Estimated by a model fitted to DFT

When the Nb interstitial in charge state +5 in rhombohedral YOF is calculated with ML-predicted r2SCAN, the kinetic barrier to long-range diffusion is 2.71 eV. When Ca on Ga's site next to a vacancy of Ga in zinc-blende GaAs is calculated with surrogate HSE06 (remark: shallow levels aren't counted), the -3/-4 transition level relative to the CBM (downward) is 0.17 eV.